Machine-learning estimates, not calculations

With surrogate hybrid DFT (HSE06), we obtain for an yttrium-for-silicon substitution next to a potassium interstitial defect in α-quartz SiO₂ in #154 (remark: shallow levels aren't counted) a charge-state transition level (2+/+) referenced to the VBM of 0.36 eV.